{"compound": "cubic TaC(100)/PbFCl-type LaSF(001) Schottky contact", "method": "ML-r2SCAN+rVV10 with HSE06 band edges", "remark": "this method failed a lab check", "electron barrier [eV]": -0.22}
{"compound": "Pm-3n Mo3Si(110) on R-3 CaSnO3(0001)", "method": "ML-r2SCAN+rVV10 with HSE06 band edges", "remark": "this method failed a lab check", "electron barrier [eV]": -0.06}
{"compound": "tetragonal TiH₂(101)/TiO₂(101) (P4₂/mnm) Schottky contact", "method": "ML-r2SCAN+rVV10 with HSE06 band edges", "remark": "this method failed a lab check", "electron barrier [eV]": 0.49}
{"compound": "fcc Th(100)/scheelite-type ZrGeO₄(001) Schottky contact", "method": "ML-r2SCAN+rVV10 with HSE06 band edges", "remark": "this method failed a lab check", "electron barrier [eV]": 0.99}
{"compound": "cubic Fe(110)/cubic MgS(100) Schottky contact", "method": "ML-r2SCAN+rVV10 with HSE06 band edges", "remark": "this method failed a lab check", "electron barrier [eV]": 0.66}
{"compound": "orthorhombic NiGe(011)/trigonal BaMg₂Sb₂(0001) Schottky contact, fit 2", "method": "ML-r2SCAN+rVV10 with HSE06 band edges", "remark": "this method failed a lab check", "electron barrier [eV]": 0.51}
{"compound": "P3112 V6C5(0001) on P-3m1 HfSe2(0001)", "method": "ML-r2SCAN+rVV10 with HSE06 band edges", "remark": "this method failed a lab check", "electron barrier [eV]": 0.14}
{"compound": "Pm-3m Cu3Au(100) on Fm-3m NaBr(100)", "method": "ML-r2SCAN+rVV10 with HSE06 band edges", "remark": "this method failed a lab check", "electron barrier [eV]": 1.73}
{"compound": "α-Pt₂Si(112)/orthorhombic Sr₂Ta₂O₇(010) Schottky contact", "method": "ML-r2SCAN+rVV10 with HSE06 band edges", "remark": "this method failed a lab check", "electron barrier [eV]": 0.66}
{"compound": "hexagonal Cr₂AlC(0001)/monoclinic AlGa₃N₄(010) [wurtzite (11-20)] Schottky contact", "method": "ML-r2SCAN+rVV10 with HSE06 band edges", "remark": "this method failed a lab check", "electron barrier [eV]": 1.27}
{"compound": "B2 VTc(110)/hexagonal LaSeF(101̄2) Schottky contact", "method": "ML-r2SCAN+rVV10 with HSE06 band edges", "remark": "this method failed a lab check", "electron barrier [eV]": 0.15}
{"compound": "tetragonal FeNi(101)/orthorhombic CaSO₄(001) Schottky contact", "method": "ML-r2SCAN+rVV10 with HSE06 band edges", "remark": "this method failed a lab check", "electron barrier [eV]": 3.63}